According to ML-r2SCAN and r2SCAN+rVV10, ZnMgBa₄Sb₂P₂ (P1̄, triclinic) has an ε_∞ of 8.7.
According to ML-DFT-r2SCAN, Ag2GeWO6 (R3) has an ε_∞ of 5.41.
According to ML-DFT-r2SCAN, InRhO₃ (R3̄, rhombohedral) has a high-frequency dielectric constant ε_∞ (r2SCAN) of 7.13.
According to ML-DFT-r2SCAN, TiNbTa₃O₁₂ (R3c, rhombohedral) has an ε_∞ of 4.88.
At the ML-DFT-r2SCAN level, AlCdLiS₃ (Cc, monoclinic) shows an ε_∞ of 4.44.
At the ML-r2SCAN+U and HSE06 level, Al₅Ga₃SiTePbO₁₈ (P1̄, triclinic) shows an ε_∞ of 3.51.
According to ML-DFT-r2SCAN, SrBeO2 (C2/m) has an ε_∞ of 3.01.
According to ML-DFT-r2SCAN, Cd2In4I3BrCl4 (Cc) has a high-frequency dielectric constant ε_∞ (r2SCAN) of 5.07.